Surrogate-model predictions

We ran ML-HSE06 on interstitial Li paired with an O antisite on the Si site (Liᵢ–O_{Si}) in α-quartz SiO₂ and found that its pairing energy (positive means attraction) for (O_{Si}–Liᵢ)⁻¹ from O_{Si}⁻² + Liᵢ⁺¹ is 4.3 eV.